Approximate values: calculated results with some random noise added.

Evaluating the upper bound on the migration barrier (within the (2 0 -1) plane) for diffusion of interstitial W in β-gallium oxide (C2/m, no. 12, charge state +6) (remark: r2SCAN's barrier changed by +0.30 eV from the smaller supercell to the larger, so it may not be converged in the cell's size; The r2SCAN search in 90 sites also met a path whose top is at only about 1.7 eV) with approximate r2SCAN meta-GGA gives about 3.3 eV.
Entry for Bi substituting for As at the AlAs/GaAs(001) heterointerface (1.56×10¹⁴ per cm²): approximate HSE06 hybrid DFT partition energy (inside AlAs less inside GaAs) = about 0.33 eV.
In approximate r2SCAN+rVV10, the unrelaxed work of separation associated with an In(101) contact to GaS monolayer is 0.26 J/m².
The table lists the approximate HSE06 hybrid DFT metastable transition level above valence band (+1/0) for the vacancy-H pair (Va_Y–H_i) in cubic yttrium oxide (Ia-3, no. 206) (remark: the host may rearrange around v_Y–H_i(+1)) as 1.44 eV.
Property: segregation energy (from the interior of Si0.5Ge0.5); system: a substitutional In impurity (Ge or Si site) at the Si0.5Ge0.5-on-Si(001) interface (1.69×10¹⁴ per cm²) (remark: the alloy is an ordered stand-in); approximate HSE06 hybrid DFT value: 0.0 eV.
For interstitial copper at the interface of Si0.75Ge0.25 grown on (001)-oriented silicon (0.84×10¹⁴ per cm²) (remark: the alloy is an ordered stand-in), the segregation energy (from the interior of Si0.75Ge0.25) at the approximate r2SCAN meta-GGA level of theory is -0.06 eV.
Method: approximate HSE06 hybrid DFT; property: binding energy (positive if they attract) (between neutral defects); structure: Au on Si's site next to interstitial vanadium (V, which isn't a vacancy) in diamond cubic Si (Fd-3m); value: about 2.35 eV.
As for the Na-S pair (Na_Zn–S_O) in zinc oxide (ZnO), the metastable transition level above valence band (+3/+2) with approximate HSE06 hybrid DFT comes out at 1.65 eV.
[approximate r2SCAN meta-GGA] The migration barrier (within the (0 0 1) plane) for diffusion of interstitial He in hexagonal lanthanum oxide (P-3m1, no. 164, charge state 0) (remark: The lowest form's or the saddle's largest moves, in the smaller cell and then in HSE06, add up to over 0.8 Å, so HSE06's value is less sure) is 1.35 eV.
The electron barrier obtained with approximate r2SCAN+rVV10 with HSE06 band edges for monolayer SnO on TaN(110) (remark: the sheet didn't stay whole; this method failed a lab check: a barrier's change between two contacts, against spectra) is 1.84 eV.
Result for crystalline Ta3ZrN4 on top of a-HfSiO4, with 2 O/nm² at the interface (remark: a learned potential made the glass; doubtful), approximate r2SCAN with HSE06 band edges level, hole barrier: 3.1 eV.
In the case of P63/mmc MoSe2(0001) on I4/mmm Ca4Sb2O(001), the conduction offset (film less substrate) from approximate r2SCAN+rVV10 with HSE06 band edges is -0.98 eV.
The unrelaxed work of separation obtained with approximate r2SCAN meta-GGA for Sb3Mo on top of a-ZrO2 (remark: a learned potential made the glass) is 0.04 J/m².
